Machine-learning estimates, not calculations

tetragonal InGaAs2 (112) [zincblende (110)] with a cubic Ir (110) overlayer by surrogate r2SCAN+rVV10 (remark: this method failed a lab check: work of separation) → work of separation 3.22 J/m2
rhombohedral LaAlO3 (0001) with a cubic TiIr3 (111) overlayer by surrogate r2SCAN+rVV10 (remark: this method failed a lab check: work of separation) → work of separation 1.46 J/m2
Pm-3m YAg(100) on F-43m InP(100) by surrogate r2SCAN+rVV10 (remark: this method failed a lab check: work of separation) → work of separation 3.16 J/m2
cubic C (111) with a hexagonal Sr3GaN3 (0001) overlayer by surrogate r2SCAN+rVV10 → work of separation 2.66 J/m2
Pm-3m Pd3Sn(110) on Immm Nb3B4(001) by surrogate r2SCAN+rVV10 → work of separation 4.12 J/m2
cubic LiGa (100) with a tetragonal MnPt (001) overlayer by surrogate r2SCAN+rVV10 → work of separation 2.85 J/m2
cubic GeTe (110) with a monoclinic As2Se3 (010) overlayer by surrogate r2SCAN+rVV10 → work of separation 0.38 J/m2
cubic K2O (111) with a hexagonal Ru7B3 (0001) overlayer by surrogate r2SCAN+rVV10 (remark: this method failed a lab check: work of separation) → work of separation 0.84 J/m2
Cmc21 K2S3(010) on Pm-3m SrMnO3(100) by surrogate r2SCAN+rVV10 → work of separation 1.32 J/m2
tetragonal Mo2N (001) with an orthorhombic CrB (010) overlayer by surrogate r2SCAN+rVV10 → work of separation 5.92 J/m2
Hf (0001) in contact with FeB-structured HfSi (111) by surrogate r2SCAN+rVV10 (remark: this method has passed no lab check, and failed one on pairs that react) → work of separation 3.61 J/m2
Fd-3m LiZn(110) on P63/mmc BN(0001) by surrogate r2SCAN+rVV10 (remark: this method failed a lab check: work of separation) → work of separation 0.32 J/m2